Machine-learning estimates, not calculations

Formula, Functional, Work of separation [J/m²]
film of W₂C(010) on MgAu(111), ML-r2SCAN+rVV10, 2.98